# A fitted model's guesses for materials that may not exist

Rb2Ag4S3 (C2/m), Sr on Ag's site | ML-DD-RSH-CAM (remark: further charges may be stable) | ε(1+/0) − Ev: 1.29 eV
tetragonal ordered Cd₀.₂Zn₀.₈O (I4̄m2), Ni(Zn) | ML-DD-RSH-CAM (remark: further charges may be stable) | ε(1+/0) − Ev: 1.66 eV
Be2Ge2As3P (C2), Se on P's site | ML-HSE06 hybrid DFT (remark: further charges may be stable) | ε(1+/0) − Ev: 1.19 eV
tetragonal ordered Mg₀.₇₅Zn₀.₂₅O (P4/mmm), Al(Zn) | ML-HSE06 hybrid DFT (remark: further charges may be stable) | ε(1+/0) − Ev: 4.55 eV
orthorhombic Au₂O₃ (gold(III) oxide) (Fdd2), Y(Au) | ML-r2SCAN with HSE06 band edges (remark: further charges may be stable) | ε(1+/0) − Ev: 0.51 eV
Ca2NF (Fd-3m), Ba on Ca's site | ML-r2SCAN with HSE06 band edges (remark: further charges may be stable) | ε(1+/0) − Ev: 0.69 eV
rhombohedral calcium lanthanum niobium oxide (Ca₂LaNbO₆) (R3), Zr(Ca) | ML-HSE06 hybrid DFT (remark: further charges may be stable) | ε(1+/0) − Ev: 4.62 eV
triclinic ordered Ca₈Si₁.₇₅Ge₀.₂₅P₇N (P1̄), Ba(Ca) | ML-HSE06 hybrid DFT (remark: further charges may be stable) | ε(1+/0) − Ev: 0.10 eV
orthorhombic Ba₂MgAsP (Cmc2₁), P(Mg) | ML-HSE06 hybrid DFT (remark: further charges may be stable) | ε(1+/0) − Ev: 1.01 eV
orthorhombic Ca₅As₂OS (Cmc2₁), V(As) | ML-DD-RSH-CAM (remark: further charges may be stable) | ε(1+/0) − Ev: 2.07 eV
orthorhombic barium scandium oxide (BaSc₂O₄) (Cmcm), Hᵢ | ML-DD-RSH-CAM (remark: further charges may be stable) | ε(1+/0) − Ev: 5.04 eV
orthorhombic gold magnesium vanadium oxide (AuMgVO₄) (Cmcm), Vac(O) | ML-HSE06 hybrid DFT (remark: further charges may be stable) | ε(1+/0) − Ev: 1.21 eV
monoclinic calcium titanium oxide (CaTi₄O₉) (P2/c), Hᵢ | ML-HSE06 hybrid DFT (remark: further charges may be stable) | ε(1+/0) − Ev: 3.95 eV
orthorhombic ScNbO₄ (scandium niobate) (Pnc2), Ni(Sc) | ML-r2SCAN with HSE06 band edges (remark: further charges may be stable) | ε(1+/0) − Ev: 1.49 eV
YAl7N8 (Cm), N vacancy | ML-r2SCAN with HSE06 band edges (remark: further charges may be stable) | ε(1+/0) − Ev: 3.74 eV
Mg4CdS5 (I-4m2), N on S's site | ML-HSE06 hybrid DFT (remark: further charges may be stable) | ε(1+/0) − Ev: 0.68 eV
WO2F2 (Pmc21), Te on F's site | ML-r2SCAN+rVV10 with HSE06 band edges (remark: further charges may be stable) | ε(1+/0) − Ev: 2.97 eV
orthorhombic PbGaO(BO₃) (Pnma), Al(B) | ML-r2SCAN with HSE06 band edges (remark: further charges may be stable) | ε(1+/0) − Ev: 0.74 eV
Li8SbNb7O24 (R3), O vacancy | ML-HSE06 hybrid DFT (remark: further charges may be stable) | ε(1+/0) − Ev: 4.16 eV
tetragonal Fe₃O₄ (iron(II,III) oxide) (P4₂/mbc), V(O) | ML-r2SCAN with HSE06 band edges (remark: further charges may be stable) | ε(1+/0) − Ev: 0.95 eV
C2H2CuN3 (Pmn21), interstitial C | ML-r2SCAN with HSE06 band edges (remark: further charges may be stable) | ε(1+/0) − Ev: 0.86 eV
CaMg3O4 (P2/m), interstitial Mg | ML-r2SCAN with HSE06 band edges (remark: further charges may be stable) | ε(1+/0) − Ev: 5.83 eV
cubic La₂O₃ (lanthanum oxide) (Ia3̄), V(O) | ML-r2SCAN with HSE06 band edges (remark: further charges may be stable) | ε(1+/0) − Ev: 4.15 eV
BeSiAs2 (I-42d), interstitial As | ML-HSE06 hybrid DFT (remark: further charges may be stable) | ε(1+/0) − Ev: 0.62 eV
tetragonal Cu₂CdGeSe₄ (copper cadmium germanium selenide) (I4̄2m), In(Cd) | ML-r2SCAN with HSE06 band edges (remark: further charges may be stable) | ε(1+/0) − Ev: 0.85 eV
trigonal strontium calcium selenide (SrCa₂Se₃) (P3̄m1), I(Se) | ML-HSE06 hybrid DFT (remark: further charges may be stable) | ε(1+/0) − Ev: 2.96 eV
tetragonal silver cadmium aluminum sulfide (AgCd₂AlS₄) (I4̄2m), Cu(Al) | ML-r2SCAN with HSE06 band edges (remark: further charges may be stable) | ε(1+/0) − Ev: 0.40 eV
hexagonal La₃CuSiSe₇ (P6₃), As(Se) | ML-DD-RSH-CAM (remark: further charges may be stable) | ε(1+/0) − Ev: 0.53 eV
orthorhombic lithium aluminum arsenide (Li₃AlAs₂) (Ibam), Mn(Al) | ML-HSE06 hybrid DFT (remark: further charges may be stable) | ε(1+/0) − Ev: 0.01 eV
orthorhombic ordered Ga₀.₅Al₀.₅N (Pna2₁), Alᵢ | ML-HSE06 hybrid DFT (remark: further charges may be stable) | ε(1+/0) − Ev: 4.16 eV
monoclinic SiSe₂ (silicon diselenide) (P2₁/c), Se(Si) | ML-DD-RSH-CAM (remark: further charges may be stable) | ε(1+/0) − Ev: 1.08 eV
orthorhombic ordered Mg₀.₅Zn₀.₅Se (Pmn2₁), Al(Zn) | ML-r2SCAN+rVV10 with HSE06 band edges (remark: further charges may be stable) | ε(1+/0) − Ev: 2.96 eV